formula; space group; system; functional; remark; result
a-SiBaON (33 at.% Si, 4.1 at.% Ba, 48.4 at.% O and 14.5 at.% N); -; -; ML-r2SCAN+rVV10; a learned potential made the glass; elastic modulus 86 GPa
interface of Cd0.4375Mg0.5625S0.5Se0.5 with Al0.375Ga0.625As0.625Sb0.375 grown on InAs0.125P0.875(110); -; -; ML-HSE06 with spin–orbit coupling; this method failed a lab check; band offset VBM(first layer) − VBM(second layer) -1.89 eV
interface of InxAl1−xAs (x = 0.375) with CdS1−xSex (x = 0.5625) grown on GaSb(001); -; -; ML-HSE06 with spin–orbit coupling; this method failed a lab check; band offset VBM(first layer) − VBM(second layer) 0.85 eV
trigonal K2U(PO4)2; P-3, No. 147; -; ML-r2SCAN+U; -; modulus of rigidity 23.7 GPa
rhombohedral SrScSb2; R-3m, No. 166; (11-26) facet; ML-DFT (r2SCAN); -; vacuum work function 3.90 eV
amorphous Ca20As18S42Se20; -; -; ML-r2SCAN with HSE06's shift; "a learned potential made the glass; this method failed a lab check"; predicted optical band gap (Tauc) 2.33 eV
amorphous tungsten tellurium oxide (W0.53Te0.47O2.53); -; -; ML-r2SCAN+rVV10; a learned potential made the glass; formation energy -1.77 eV per atom
triclinic BaSrPrNbO6; P-1, No. 2; -; ML-r2SCAN+rVV10; -; formation energy per atom -3.35 eV per atom
orthorhombic Sr5Nb2O10; Cmc2_1, No. 36; (150) facet; ML-DFT (r2SCAN); -; surface energy σ 0.89 J/m²
monoclinic InWSe4; C2/m, No. 12; -; ML-hybrid DFT (HSE06); -; predicted energy gap 0.00 eV
SrO(100)/N(100) (Fd-3m) heterostructure; -; -; ML-r2SCAN+rVV10 with HSE06 band edges; -; band offset VBM(film) − VBM(substrate) 2.16 eV
tetragonal ordered In0.5Ga0.5Sb; P-4m2, No. 115; -; ML-DFT (r2SCAN); -; formation energy per atom -0.20 eV per atom